Approximate values from a learned model for known or invented materials

ML-r²SCAN + spin-orbit coupling run on CeCaPHI2 (P-1, No. 2) finished: VB spin-splitting coefficient α = 0.000 eV Å
ML-r²SCAN + spin-orbit coupling run on pyrite-type SnN2 finished: VB spin-splitting coefficient α = 0.000 eV Å
ML-r²SCAN + spin-orbit coupling run on CuTeSeCl (P2_1/c, No. 14) finished: VB spin-splitting coefficient α = 0.000 eV Å
ML-r²SCAN + spin-orbit coupling run on RaBaBrO2F (Cm, No. 8) finished: VB spin-splitting coefficient α = 0.125 eV Å